cubic ZrO2 (110) on a MgO (100) substrate was studied in ML-r2SCAN+rVV10 with HSE06 band edges, where its barrier height for holes going from ZrO2 to MgO equals 0.2 eV. The (0 0 1) surface plane of FeCo4Ge (Cmme, orthorhombic) was studied in ML-RPBE, where its ΔE_OOH* (RPBE) equals 3.4 eV. Within ML-r²SCAN, a largely disordered BeZn gate on amorphous ZrO2, with 2 O/nm² at the interface (remark: a learned potential made the glass; this method failed a lab check) is found to have an effective work function of the metal on the dielectric of 3.7 eV. amorphous Hf81Ba14Al5 oxide was studied in ML-r2SCAN+rVV10 (remark: a learned potential made the glass), where its formation energy per atom (E_form) equals -3.7 eV/atom.